Surrogate-model predictions

Formula  Symmetry  System  Functional  Remark  Result
θ-Al2O3  C2/m  K_Al-K_Al complex  ML-HSE06  -  energy released by the reaction K_Al(-2) + K_Al(-2) → K_Al–K_Al(-4) -1.01 eV
bulk 2H-WS2  -  Re_W substitution paired with Ta at a W site  ML-predicted HSE06  -  binding energy associated with Re_W(+1) + Ta_W(-1) → Re_W–Ta_W(0) 0.43 eV
HfZrO4  Pc  +3 state of the interstitial Mn atom, ordered ferroelectric  surrogate HSE06  -  long-range migration barrier 2.23 eV
Si  -  interstitial Li complexed with vanadium at a substitutional site  ML-predicted HSE06  -  binding energy of the complex (E_F at the CBM, energy cost of separating the pair) 0.79 eV
h-BN  P63/mmc  S replacing a N atom paired with substitutional Zr on the B sublattice  estimated HSE06  -  neutral-state association energy 2.74 eV
monoclinic HfO2  -  Cr interstitial next to an interstitial Co atom  ML-HSE06  -  binding energy for Co_i(+1) + Cr_i(+1) → Co_i–Cr_i(+2) 0.12 eV
alpha-quartz SiO2  P3221  Nb-on-Si substitution and Se at a site normally held by O side by side  ML-HSE06  shallow levels aren't counted  transition level above valence band (+3/+2) 0.44 eV
tetragonal ZrO2  -  Ru atom at an interstitial site in charge state +2  ML-predicted r2SCAN  -  migration energy 2.64 eV